Machine-learning estimates for real and hypothetical materials.

We ran ML-HSE on melt-quenched amorphous (Al<sub>2</sub>O<sub>3</sub>)<sub>0.386</sub>(La<sub>2</sub>O<sub>3</sub>)<sub>0.368</sub>(SiO<sub>2</sub>)<sub>0.158</sub>(TiO<sub>2</sub>)<sub>0.088</sub> (remark: a learned potential made the glass) and found that its estimated electronic band gap taking tail states into account is 5.1 eV. We ran ML-r2SCAN+rVV10 with HSE06 band edges on ML ZrNCl/Cd(10-10) (remark: this method failed a lab check) and found that its n-SBH is 0.2 eV. When a (100)-oriented surface of orthorhombic In<sub>3</sub>LuSe<sub>3</sub> in Pnnm is calculated with ML-r²SCAN, the ionisation energy is 4.7 eV. We ran ML-r²SCAN on a (130)-oriented surface of orthorhombic Y<sub>5</sub>Al<sub>3</sub>Pd in Cmcm and found that its WF is 3.4 eV. When a (114)-oriented surface of tetragonal TaGaBi in I4/mmm is calculated with ML-r²SCAN, the specific surface energy is 1.0 J m⁻². We ran ML-r2SCAN+rVV10 on tetragonal Ca<sub>2</sub>Sr<sub>2</sub>O(O<sub>2</sub>)<sub>3</sub> in P4/nmm and found that its shear modulus G is 51 GPa. When a-Fe<sub>53</sub>La<sub>47</sub> (at.%) is calculated with ML-r²SCAN (remark: a learned potential made the glass), the ρ is 6.6 g cm⁻³. We ran an ML model of a dielectric-dependent hybrid with spin–orbit coupling on β-Al1.25In0.25Ga0.5O3/β-Al1.5In0.25Ga0.25O3 on β-Al0.5In0.5GaO3(010) (remark: this method failed a lab check) and found that its conduction-band offset (β-Al<sub>1.5</sub>In<sub>0.25</sub>Ga<sub>0.25</sub>O<sub>3</sub> minus β-Al<sub>1.25</sub>In<sub>0.25</sub>Ga<sub>0.5</sub>O<sub>3</sub>) is 0.2 eV. When orthorhombic MgTi<sub>8</sub>InPdO<sub>8</sub> in Cmcm is calculated with ML-r²SCAN, the shear modulus G is 89 GPa. We ran ML-r2SCANh on Ca<sub>3</sub>Al<sub>2</sub>Si<sub>3</sub>O<sub>12</sub> garnet and found that its optical dielectric constant is 3.0. When HfRu on InGaP2(110) is calculated with ML-r²SCAN, the interfacial energy is 0.8 J m⁻². We ran ML-r2SCAN+rVV10 on monoclinic K<sub>2</sub>Ag<sub>2</sub>PuSe<sub>4</sub> in C2/m and found that its effective mass of electrons is 8 mₑ.